According to ML-r2SCAN meta-GGA, Ga2SnS (I-42d, no. 122) (at T = 300 K) has a percentage contribution of tunneling to thermal conductivity of 1.9.
According to ML-r2SCAN meta-GGA, CoGeOS (Pca21, no. 29) (at T = 300 K) has a percentage contribution of tunneling to thermal conductivity of 6.9.
According to ML-r2SCAN meta-GGA, Cd2OTe (Pnma, no. 62) (at T = 300 K) has a percentage contribution of tunneling to thermal conductivity of 14.5.
At the ML-r2SCAN meta-GGA level, Mn2Cr3InCl9F3 (P21/c) (at 300 K) shows a percentage contribution of tunneling to thermal conductivity of 38.2.